Estimated by a model fitted to DFT

monoclinic ZrO<sub>2</sub>, zirconium-site niobium next to zirconium-site niobium; surrogate DFT-HSE06; E<sub>b</sub> (Fermi energy at the conduction band edge, energy cost of separating the pair): -0.1 eV
3C-SiC (F-43m, no. 216), silicon-site selenium next to interstitial carbon; ML-estimated DFT-HSE06 (remark: shallow levels aren't counted); ε(+2/+1) − E<sub>v</sub>: 0.34 eV
beta-Ga<sub>2</sub>O<sub>3</sub> (C2/m, no. 12), gallium-site aluminum next to interstitial vanadium; estimated DFT-HSE06; E<sub>b</sub> (Fermi energy at the conduction band edge, energy cost of separating the pair): 0.02 eV
alpha-quartz SiO2 (P3221), Ba on Si's site next to a vacancy of O; ML-estimated DFT-HSE06 (remark: shallow levels aren't counted); ε(+1/0) − E<sub>v</sub>: 2.38 eV
rutile GeO<sub>2</sub>, P<sub>i</sub> migration, +1 charge state; surrogate DFT-HSE06; migration barrier: 1.51 eV
monoclinic HfO<sub>2</sub>, hafnium-site boron next to interstitial lithium; ML-DFT-HSE06; E<sub>b</sub> (Fermi energy at the conduction band edge, energy cost of separating the pair): 1.74 eV
α-SnO (P4/nmm), Mo on Sn's site next to interstitial Na; ML-predicted DFT-HSE06 (remark: shallow levels aren't counted); ε(+3/+2) − E<sub>v</sub>: 0.13 eV
ZnGaInO<sub>4</sub> (P2/m, no. 10), indium-on-gallium antisite defect next to interstitial beryllium, ordered alloy; surrogate DFT-HSE06; E<sub>b</sub> (In<sub>Ga</sub><sup>0</sup> + Be<sub>i</sub><sup>+2</sup> ⇌ (In<sub>Ga</sub>-Be<sub>i</sub>)<sup>+2</sup>, energy cost of separating the pair): -0.05 eV
C (Fd-3m), P on C's site next to Sb on C's site; ML-predicted DFT-HSE06 (remark: shallow levels aren't counted); ε(0/−1) − E<sub>v</sub>: 4.9 eV
GaN, Ti<sub>i</sub> migration, +4 charge state; ML-estimated DFT-r2SCAN; migration barrier: 1.73 eV
β-Si3N4 (P63/m), Ga on Si's site next to Ge on Si's site; ML-estimated DFT-HSE06 (remark: shallow levels aren't counted); ε(0/−1) − E<sub>v</sub>: 0.56 eV
rhombohedral perovskite AlLaO<sub>3</sub>, aluminum-site calcium next to lanthanum-site scandium; ML-estimated DFT-HSE06; E<sub>b</sub> (Fermi energy at mid-gap, energy cost of separating the pair): 0.35 eV